# Approximate values from a learned model for materials that may not exist (not first-principles results)

crystal, symmetry, case, method, remark, result
Hg₆Cr₂Ba₄Ge₃S₂₀, I4̄, -, ML-r2SCAN+rVV10, -, formation energy from the elements -0.90 eV/atom
PbKCsCl₄, I4mm, -, ML-r2SCAN+rVV10, -, average electron effective mass 0.48 m0
ReB₃O₈, Fd3̄m, "Re vacancy migration, ion charge: 1, path: the easiest", ML-r2SCAN on a learned potential's paths, -, migration energy barrier 2.83 eV
Zn₂MgSi₃O₉, R3m, V_O center, ML-DFT-HSE06, further charges may be stable, (+1/0) defect level above the top of the valence band 2.86 eV